Estimated by a model fitted to DFT

[surrogate r2SCAN+rVV10] SrAl₄O₇(100) (C2/c) with an InPS₄(100) (I4̄) overlayer: work of separation = 0.67 J/m²
[surrogate r2SCAN+rVV10] interface between Cu(001) and NaTaO₃(010) (remark: this method failed a lab check: a work of adhesion's change between two substrates): work of separation = 0.66 J/m²
[surrogate r2SCAN+rVV10] Pnma LaLuO3(100) on Pnma CaSnO3(010): work of separation = 1.65 J/m²
[surrogate r2SCAN+rVV10] ZnSiAs₂(100) (I4̄2d) with a TaIr₃(110) (Pm3̄m) overlayer (remark: this method failed a lab check: work of separation): work of separation = 2.88 J/m²
[surrogate r2SCAN+rVV10] NiBr₂(0001) (R3̄m) with a Bi₂Se₃(0001) (R3̄m) overlayer: work of separation = 0.2 J/m²
[surrogate r2SCAN+rVV10] Hf₂S(101̄0) (P6₃/mmc) with a ZrNi₃(101̄0) (P6₃/mmc) overlayer: work of separation = 3.43 J/m²
[surrogate r2SCAN+rVV10] InSiTe₃(0001) (P3̄1m) with a Lu(0001) (P6₃/mmc) overlayer (remark: this method failed a lab check: work of separation): work of separation = 1.81 J/m²
[surrogate r2SCAN+rVV10] V₃S(110) (I4̄2m) with a MgPd(100) (Pm3̄m) overlayer: work of separation = 3.28 J/m²
[surrogate r2SCAN+rVV10] interface between Ce(111) and WO₂(111) (remark: this method has passed no lab check, and failed one on pairs that react): work of separation = 2.58 J/m²
[surrogate r2SCAN+rVV10] I4/m Ti5Te4(100) on P4/nmm Ba2OTe(001) (remark: this method failed a lab check: work of separation): work of separation = 0.2 J/m²
[surrogate r2SCAN+rVV10] Pm-3m RuAl(110) on P-3m1 Ag2F(10-10): work of separation = 2.33 J/m²
[surrogate r2SCAN+rVV10] interface between Pb(111) and rutile-structured TiO₂(100) (remark: this method failed a lab check: a work of adhesion's change between two substrates): work of separation = 0.47 J/m²